Values estimated by a neural network

Q: What does ML-r2SCAN meta-GGA give for Al3IrPd4 in P4/mmm?
A: The estimated band gap is 0.00 eV.

Task: estimate the ML-r²SCAN+U+rVV10 result for KCuCl3 in P-1.
Answer: estimated band gap 1.56 eV

Q: What does ML-r²SCAN+U give for TiWO3 in C2/c, no. 15?
A: The estimated band gap is 0.95 eV.

Q: What does ML-r2SCAN meta-GGA give for Ti2MnNi5Pt2Pb2 in Amm2, no. 38?
A: The estimated band gap is 0.00 eV.

Q: What does ML-r2SCAN meta-GGA give for TbCuGa2 in Im-3m, no. 229 (remark: 4f levels left out)?
A: The estimated band gap is 0.00 eV.

Q: What does ML-r2SCAN meta-GGA give for ZrTa2Se6 in P-31m, no. 162?
A: The estimated band gap is 0.00 eV.

Q: What does ML-r2SCAN meta-GGA give for Pb6TeS8 in F-43m, no. 216?
A: The estimated band gap is 0.29 eV.

Task: estimate the ML-r²SCAN+U result for Yb2CuOsO6 in C2/m, no. 12.
Answer: estimated band gap 0.00 eV

Q: What does ML-r²SCAN+rVV10 give for CaSc2ZrTe6 in C2/c?
A: The estimated band gap is 0.58 eV.

Task: estimate the ML-r2SCAN meta-GGA result for Gd3Al3Co2O12 in Cm, no. 8.
Answer: estimated band gap 1.70 eV

Q: What does ML-r2SCAN meta-GGA give for La2C2N in C2/m, no. 12?
A: The estimated band gap is 0.00 eV.

Task: estimate the ML-r2SCAN meta-GGA result for Al4Si3O12 in P-1, no. 2.
Answer: estimated band gap 6.05 eV

Task: estimate the ML-r2SCAN meta-GGA result for Dy3Pt7Si4 in C2/m, no. 12 (remark: 4f levels left out).
Answer: estimated band gap 0.00 eV

Q: What does ML-r2SCAN meta-GGA give for La5Sn3P in P6_3/mcm, no. 193?
A: The estimated band gap is 0.00 eV.

Task: estimate the ML-r²SCAN+U result for CaPbFeGaO5 in P1.
Answer: estimated band gap 2.47 eV

Q: What does ML-r2SCAN meta-GGA give for Tc2GaZnGe2 in P4mm, no. 99?
A: The estimated band gap is 0.00 eV.